Machine-learning estimates, not calculations

We ran estimated r²SCAN on sulfur interstitial migration in polar orthorhombic HfO2 (q=0) and found that its migration barrier is 0.92 eV.